Estimates, from a fitted model

Columns: ML-estimated band gap [eV]; ML-estimated atomic volume [Å³]; ML-estimated static dielectric constant
NaSrSb0.75As0.25 (space group P-62m), 1.2 31 15
Ag3As0.49Sb0.51S4, 1.5 23 10
Ti0.2Si0.8O2, 4.9 13.4 6.6
CaZrO0.2S2.8, 2.2 21 39
O0.7Se0.3, 4.3 15.5 10
Cs3Cu2Cl7, 2.1 30 6.1
Cl11Nb3.96RbTa0.04, 1.1 23 7.2
Mg3Zr2S7, 2.4 21 19
CeDy3Se6, 1.1 26 19
SrZr4As0.9P5.1O24, 5.5 14.3 11
Tl2In2SiS6, 2.6 26 17
TbIn3S5.97O0.03, 1.2 22 21
SrFeCu2Se4, 0.61 22 15
CsCrW2O8, 2.5 16.2 12
Mn3V1.5Ta0.5O8, 2.1 12.2 13
Nd4Ga2O9, 4.8 15.4 14